crystal, symmetry, case, functional, remark, result
amorphous Zr54Ti29Al17, -, -, ML-r2SCAN, a learned potential made the glass, formation energy -0.03 eV/atom
C7Y4, P21/c, "N_C defect, at the defect's most favorable μ limit", ML-r2SCAN with HSE06 band edges, further charges may be stable, formation energy with Fermi level in mid gap -0.71 eV
P6/mmm NdGa2(10-11) on Pnma PtSi(011), -, -, ML-r2SCAN+rVV10, this method failed a lab check, work of separation 2.25 J/m²
Fm-3m NiSi2(111) on R-3m B6P(10-11), -, -, ML-r2SCAN+rVV10 with HSE06 band edges, this method failed a lab check, electron barrier 1.58 eV
Ta3I7(001)/GeSe(100) interface, -, -, ML-r2SCAN+rVV10, this method failed a lab check, work of separation 0.19 J/m²
Zr2Si/InP(100), -, -, ML-r2SCAN, -, interface energy -0.24 J/m²
"IrO2(100)/Rb2S(110) interface, coincidence cell 3", -, -, ML-r2SCAN+rVV10, this method failed a lab check, work of separation 1.38 J/m²
GaN5Y4, R-3m, -, ML-DD-RSH-CAM, -, estimated band gap 1.59 eV
BaIn5, P1, -, ML-r2SCAN, -, bulk modulus 35.9 GPa
LaO5RuSb, Imm2, -, ML-r2SCAN+rVV10, -, formation energy -2.07 eV/atom
AlCNZr, P3m1, "N_i defect, at the defect's most favorable μ limit", ML-r2SCAN with HSE06 band edges, further charges may be stable, formation energy with Fermi level in mid gap 4.32 eV
Au3Co on amorphous SiO2, -, -, ML-r2SCAN, a learned potential made the glass, unrelaxed work of separation 0.11 J/m²